Machine-learning estimates, not calculations

Calculations on the Ni3Se2(10-11) [R32]/Ta2AlC(0001) [P63/mmc] interface with ML-r2SCAN+rVV10 yield a work per unit area to separate the interface into two free surfaces of 3.3 J m⁻². With ML-r2SCAN+rVV10, we obtain for the GaAs(110) [F-43m]/PdS2(001) [Pbca] interface a work per unit area to separate the interface into two free surfaces of 0.3 J m⁻². Calculations on Fm-3m ThN(100) on P63/mcm Zr5Al3C(10-10) with ML-r2SCAN+rVV10 yield a work per unit area to separate the interface into two free surfaces of 2 J m⁻². Calculations on the TiS2(0001) [P-3m1]/PbCl2(001) [Pnma] interface with ML-r2SCAN+rVV10 yield a work per unit area to separate the interface into two free surfaces of 0.3 J m⁻². With ML-r2SCAN+rVV10, we obtain for the SmRh(110) [Pm-3m]/FeNi3(111) [Pm-3m] interface a work per unit area to separate the interface into two free surfaces of 3.3 J m⁻². Calculations on the Ti3InN(100) [Pm-3m]/BaMoO3(100) [Pm-3m] interface with ML-r2SCAN+rVV10 yield a work per unit area to separate the interface into two free surfaces of 5 J m⁻². With ML-r2SCAN+rVV10, we obtain for the YGa2(0001) [P6/mmm]/Lu2Ti2O7(110) [Fd-3m] interface (remark: this method failed a lab check: work of separation) a work per unit area to separate the interface into two free surfaces of 1.7 J m⁻². Calculations on the YPO4(100) [I41/amd]/SrZn2P2(0001) [P-3m1] interface with ML-r2SCAN+rVV10 yield a work per unit area to separate the interface into two free surfaces of 0.6 J m⁻². With ML-r2SCAN+rVV10, we obtain for Pm-3m ZrIr3(100) on R-3m NaYS2(10-14) (remark: this method failed a lab check: work of separation) a work per unit area to separate the interface into two free surfaces of 2 J m⁻². With ML-r2SCAN+rVV10, we obtain for I4/m Ba2CaWO6(001) on Pnma AlO2H(100) a work per unit area to separate the interface into two free surfaces of 1.2 J m⁻². Calculations on P63/mmc Ti3Al(0001) on Pm-3m Ti3InN(100) with ML-r2SCAN+rVV10 yield a work per unit area to separate the interface into two free surfaces of 3.7 J m⁻². Calculations on the TiRu(111) [Pm-3m]/ZrSi2(021) [Cmcm] interface with ML-r2SCAN+rVV10 yield a work per unit area to separate the interface into two free surfaces of 4.6 J m⁻². With ML-r2SCAN+rVV10, we obtain for the HgCdTe2(001) [P-4m2] [zincblende (100)]/KH(100) [Fm-3m] interface a work per unit area to separate the interface into two free surfaces of 0.5 J m⁻². With ML-r2SCAN+rVV10, we obtain for the La2O2S(0001) [P-3m1]/PbI2(0001) [P63mc] interface a work per unit area to separate the interface into two free surfaces of 0.2 J m⁻². With ML-r2SCAN+rVV10, we obtain for the PdSi(101) [Pnma]/RhSi(111) [P213] interface a work per unit area to separate the interface into two free surfaces of 3.1 J m⁻². With ML-r2SCAN+rVV10, we obtain for the TiH2(112) [I4/mmm]/Ag2F(01-11) [P-3m1] interface a work per unit area to separate the interface into two free surfaces of 2.3 J m⁻².